Output of a DFT surrogate for materials that may not exist (not first-principles results):

We ran ML-r2SCAN+rVV10 on the (001) facet of ordered Hg$_{0.75}$Cd$_{0.25}$Te (space group P$\bar{4}$m2, No. 115) (from the bulk band edges) and found that its electron affinity is 5.0 eV.
We ran ML-r2SCAN+rVV10 on the (110) facet of Dy$_2$SnS$_4$ (space group Fd$\bar{3}$m, No. 227) (from the bulk band edges) (remark: 4f levels left out) and found that its electron affinity is 3.5 eV.
When the (101) facet of Li$_2$Th$_3$AlBSe$_{10}$ (space group I$\bar{4}$, No. 82) (from the bulk band edges) is calculated with ML-r2SCAN meta-GGA, the electron affinity is 3.8 eV.
When the (110) surface of In2AlN3 (space group Cmc21) (from the bulk band edges) is calculated with ML-HSE06 hybrid DFT, the electron affinity is 3.9 eV.
We ran ML-r2SCAN+rVV10 on the (130) facet of K$_2$MgTe$_2$ (space group Cmc2$_1$, No. 36) (from the bulk band edges) and found that its electron affinity is 1.6 eV.
We ran ML-r2SCAN+U on the (100) surface of Fe3Si2S8 (space group P21/c) (from the bulk band edges) and found that its electron affinity is 5.3 eV.
We ran ML-r2SCAN meta-GGA on the (10$\bar{1}$0) facet of Ba$_5$(TaO$_4$)$_3$F (space group P6$_3$/m, No. 176) (from the bulk band edges) and found that its electron affinity is 0.2 eV.
We ran ML-r2SCAN meta-GGA on the (010) facet of SrZn(CO$_3$)$_2$ (space group Pmc2$_1$, No. 26) (from the bulk band edges) and found that its electron affinity is 2.1 eV.
When the (12-32) surface of InAl3O6 (space group R3) (from the bulk band edges) is calculated with ML-HSE06 hybrid DFT, the electron affinity is 2.4 eV.
When the (11$\bar{2}$0) facet of GaSiAsTe (space group P3m1, No. 156) (from the bulk band edges) is calculated with ML-HSE06 hybrid DFT, the electron affinity is 4.0 eV.
We ran ML-HSE06 hybrid DFT on the (1$\bar{1}$0) facet of ordered LiGeSbTe$_{2.25}$Se$_{0.75}$ (space group P$\bar{1}$, No. 2) (from the bulk band edges) and found that its electron affinity is 4.0 eV.
When the (10$\bar{1}$2) facet of BaAgAs (space group P6$_3$/mmc, No. 194) (from the bulk band edges) is calculated with ML-HSE06 hybrid DFT, the electron affinity is 2.5 eV.